At the ML-r²SCAN+rVV10 with HSE06 band edges level, hexagonal K3Sb(10-10) contacted by tetragonal NbP(001), fit 2 (remark: this method failed a lab check) shows an E_c − E_F at the interface of -0.18 eV. According to ML-r²SCAN with HSE06's shift, non-crystalline Sb–Se–S (31 at.% Sb, 38 at.% Se and 31 at.% S) (remark: a learned potential made the glass; this method failed a lab check) has an estimated optical band gap (Tauc) of 1.36 eV. According to ML-r²SCAN+rVV10 with HSE06 band edges, the orthorhombic RuSb2(101)/cubic BaO(100) heterointerface has a valence band offset ΔE_v (positive if lower in BaO) of 1.98 eV. At the ML-r²SCAN+rVV10 level, InPSe2S2 in P1 (at 300 kelvin) shows an isotopically pure lattice thermal conductivity of 2.98 W/m·K. According to ML-r²SCAN+rVV10, non-crystalline Bi0.63Pb0.2Nb0.1W0.07Ox (remark: a learned potential made the glass) has a modulus of elasticity in tension of 38.0 GPa. At the ML-r²SCAN+U level, MnW2O5 in Pbcn shows a direction-averaged coefficient of linear thermal expansion (CLTE) at 300 K of 4.2 10⁻⁶/K. According to ML-r²SCAN with HSE06 band edges, arsenic replacing bromine in Bi1 Br1 O2 Sr1 in #63 (remark: further charges may be stable) has a (+/0) thermodynamic transition level above the valence band edge of 1.52 eV. According to ML-r2SCAN, Se in Ru at 400 K has a free energy of grain boundary segregation of -1.28 eV.